Estimated by a model fitted to DFT

{"formula": "bulk 2H-MoS2", "case": "nearest-neighbor pair of a Nb atom occupying a Mo site and substitutional B on the Mo sublattice", "xc": "surrogate HSE06", "neutral complex dissociation energy [eV]": 0.33}
{"formula": "wurtzite GaN", "case": "Br in place of one N atom paired with Fe substituting for Ga", "xc": "ML-HSE06", "binding energy when E_F lies at the conduction band's bottom [eV]": 1.11}